Estimated by a model fitted to DFT

Calculations on Pd(111) bonded to TiC(001) with ML-estimated r2SCAN+rVV10 (remark: this method has passed no lab check, and failed one on pairs that react) yield a work of separation (WoS) of 3.02 J/m^2.
With ML-estimated r2SCAN+rVV10, we obtain for the Pt(111)/NdGa₂(10-11) interface a work of interfacial separation of 3.94 J/m^2.